- Zr2Co3Ni4 (Fmmm, orthorhombic): ML-r2SCAN formation energy -0.29 eV per atom
- MgPd3La2 (P2_1/m, monoclinic): ML-r2SCAN formation energy -0.81 eV per atom
- TiV2Al4 (Cm, monoclinic): ML-PBEsol formation energy -0.30 eV per atom
- AgAlTi2O6 (P2_1/m, monoclinic): ML-r2SCAN formation energy -2.79 eV per atom